## Hf₅CrRu₄ in P4/mmm
ML-r2SCAN meta-GGA results
B_0: 185 GPa

## Cu₂MnSe₃(101) surface in Imm2
an ML model of the study of adsorption in HSE06+D4 (starting from r2SCAN's structures) results
ΔE_ads(CO) at the HSE06-D4 level: -0.7 eV

## interface of In₀.₁₂₅Ga₀.₈₇₅As₀.₆₈₇₅P₀.₃₁₂₅ with Ga₀.₆₂₅Al₀.₃₇₅As, pseudomorphic on GaAs₀.₉₃₇₅P₀.₀₆₂₅(001)
ML-HSE06 + SOC results
remark: this method failed a lab check
conduction-band offset (Al₀.₃₇₅Ga₀.₆₂₅As minus In₀.₁₂₅Ga₀.₈₇₅As₀.₆₈₇₅P₀.₃₁₂₅): 0.3 eV

## I4/mcm SrS2(112) on P-6m2 GaSe(0001)
ML-r2SCAN+rVV10 with HSE06 band edges results
valence-band offset (SrS₂ minus GaSe): 1.1 eV